README: all listed values are machine-learned estimates of what the stated method would give and should not be cited as calculations or measurements. Some random noise has been added.

Here the interfacial segregation energy (energy at the preferred interface site, taking the semiconductor interior as zero) for an interstitial Ni atom at the interface of Si(111) with an overlayer of Ca (remark: an idealized interface) is given by ML-estimated r2SCAN as about -0.31 eV.
ML-estimated r2SCAN puts the film-substrate work of separation (including relaxation, with the impurity remaining on the surface where it is more stable) for the CuPd(110)/X1 oxyorthosilicate-type La2SiO5(-101) junction incorporating a sheet density of 1.2e15 H atoms per cm² (remark: not checked against measurements) at 0.33 J/m2.
With ML-estimated r2SCAN, the segregation energy (negative when the best interface site is more stable than a site inside the semiconductor) for an extra Nb atom between lattice sites at the Ge(001) face beneath a layer of AuZn (remark: an idealized interface) is -2.36 eV.
The interfacial segregation energy for interstitial Ag at the interface of Ca on Si(111) (remark: an idealized interface), according to ML-estimated r2SCAN, is about -3.0 eV.
ML-estimated HSE06 pair binding energy (energy of the isolated neutral defects minus that of the neutral pair) for the N_Te substitutional defect and one N atom in an interstitial position on neighbouring sites in CdTe (F-43m): 3.1 eV.
Modelling a single Al atom replacing Zn and the Zn monovacancy side by side in ZnS (F-43m) with ML-estimated HSE06, one finds that the binding energy (neutral pair relative to its separate neutral parts, positive if bound) is 3.7 eV.
The relaxed film-substrate work of separation obtained with ML-estimated r2SCAN+rVV10 for the TiAl(101)/tetragonal zirconia-type HfO2(101) interface with 3.3 atoms/nm² of Cl (remark: this method failed a lab check: a work of adhesion's change between two substrates) is 0.8 J/m².
System: the Os(0001)/CaF2(111) (fluorite structure) interface after the addition of 7.9 atoms of Ti per square nanometre (remark: not checked against measurements); functional: ML-estimated r2SCAN; relaxed work of separation: 1.3 J/m2.
Going by ML-estimated r2SCAN, the separation energy per unit area (after relaxation, impurity kept on the side that minimizes the energy) for an interface holding 10.4 atoms of N per square nanometre between TiN(001) and α-cristobalite-type SiO2(001) (remark: not checked against measurements) should be about 0.3 J/m².
For substitutional N at the interface between TiIr and Ge(001) (remark: an idealized interface), ML-estimated r2SCAN gives the segregation energy (final minus initial energy as the dopant leaves the semiconductor interior for the best interface site) as -1.2 eV.
The entry for an interface holding 2.1e14 atoms/cm² of F between Sn(100) and TiSi2(001) (C49 structure) (remark: not checked against measurements) records the ML-estimated r2SCAN interfacial work of separation (both surfaces relaxed, impurity retained by the one that binds it more strongly) as 0.88 J/m2.
Property: neutral-state binding energy; system: a single Y atom replacing In adjacent to Ru at an interstitial site in In0.5Ga0.5As, with In and Ga in alternate (001) planes (the real alloy is mostly random); ML-estimated HSE06 value: about 0.8 eV.
Within the ML-estimated r2SCAN approximation, the segregation energy (final minus initial energy as the dopant leaves the semiconductor interior for the best interface site) for a single Sb atom replacing Si at the junction of Zr5Pb3 and Si(001) (remark: an idealized interface) takes the value about -1.03 eV.
What does ML-estimated r2SCAN give for the solute segregation energy (energy with the dopant at its preferred interface site less that with it in the semiconductor) of B on the Ge sublattice at the interface that Ge(110) forms with EuSi2 (ThSi2 type) (remark: an idealized interface)? -1.4 eV.
Entry for the Pt(111)/TiSi-ended Mn5Si3-type Ti5Si3(0001) junction incorporating Ti at 0.71 monolayer coverage (remark: this method has passed no lab check, and failed one on pairs that react): ML-estimated r2SCAN+rVV10 work of separation (relaxed, with the impurity staying on whichever surface gives the lower energy) = 4.0 J/m2.
System: B substituting for Ge located at the Ge(001)/amorphous AlLaO3 boundary (remark: an idealized interface; a learned potential made the glass); functional: ML-estimated r2SCAN; interfacial segregation energy (energy at the preferred interface site, taking the semiconductor interior as zero): about -1.5 eV.
Density functional theory with ML-estimated HSE06 puts the neutral complex binding energy for Cu substituting for Ge next to the Ta-on-Si substitution in SiGe, ordered as zinc blende (the real alloy is random) at 2.2 eV.
Density functional theory with ML-estimated HSE06 puts the neutral-state binding energy for SiGe, ordered as zinc blende (the real alloy is random) with Au substituting for Ge sitting right next to Pd on the Ge sublattice at 0.51 eV.
